Estimated by a model fitted to DFT

| Compound | Space group | Case | Functional | Remark | Result |
|---|---|---|---|---|---|
| rutile TiO2 | - | first-neighbour pair formed by a single Nb atom replacing Ti and a single Na atom replacing Ti | ML-predicted HSE06 | shallow levels aren't counted | ε(0/-2) − E_V 0.77 eV |
| hexagonal La2O3 | - | Cu_La-Sn_La complex | ML-predicted HSE06 | shallow levels aren't counted | position of the -1/-3 level above the VBM 3.79 eV |
| Si2N2O | Cmc21 | Cd at a Si site paired with Cl in place of one O atom | surrogate HSE06 | shallow levels aren't counted | transition level above valence band (-1/-3) 5.88 eV |
| bulk hexagonal BN | - | substitutional Se on the N sublattice beside Cd at a B site | ML-predicted HSE06 | shallow levels aren't counted | 0/-1 level, VBM-referenced 5.52 eV |
| 4H-SiC | - | 1NN complex of a single Ti atom replacing C with Mg on the Si sublattice | ML-estimated HSE06 | shallow levels aren't counted | transition level for +2/+1 relative to the VBM 0.37 eV |
| HfO2 | Pca21 | single Fe atom replacing Hf adjacent to the La-on-Hf substitution | ML-estimated HSE06 | shallow levels aren't counted | -2/-3 level relative to the VBM 3.59 eV |
| cubic diamond (C) | - | Sn atom occupying a C site paired with a Fe interstitial | estimated HSE06 | shallow levels aren't counted | 0/-1 level, VBM-referenced 4.18 eV |
| β-Ga2O3 | C2/m | complex of a Mo_Ga substitution and interstitial Li | estimated HSE06 | shallow levels aren't counted | transition level above valence band (+4/+3) 1.05 eV |